# Approximate values from a learned model for materials that may not exist (not calculations)

formula, space group, theory, highest plasma frequency [eV]
tetragonal CaYRh2, "P4/mmm, no. 123", ML-r²SCAN, 5.91
tetragonal La2ZrV2, "P4/mbm, no. 127", ML-r²SCAN, 2.72